# Surrogate-model predictions for real and hypothetical materials (not simulated directly)

Q: What does ML-r2SCAN meta-GGA give for Ba4Mg3Zn (space group Pmm2, orthorhombic)?
A: The DOS at EF is 0.88 per eV per atom.

Task: estimate the ML-r2SCAN meta-GGA result for Lu5Sc4Y4 (space group P-421m, tetragonal).
Answer: DOS at EF 1.04 per eV per atom

Task: estimate the ML-r²SCAN+rVV10 result for PuSnOS2 (space group P6322).
Answer: DOS at EF 0.619 per eV per atom

Q: What does ML-r2SCAN meta-GGA give for Ba2CaAg (space group P4mm, tetragonal)?
A: The DOS at EF is 0.80 per eV per atom.